Machine-learning estimates, not calculations

1. wurtzite AlN (P63mc), vacancy of Al next to interstitial Cl: ML-estimated hybrid DFT (HSE06) (remark: shallow levels aren't counted) (+/0) CTL above the VBM 1.38 eV
2. diamond cubic Si (Fd-3m, #227), In_Si-Pd_Si associate: ML-predicted hybrid DFT (HSE06) (remark: shallow levels aren't counted) (+/0) CTL above the VBM 0.45 eV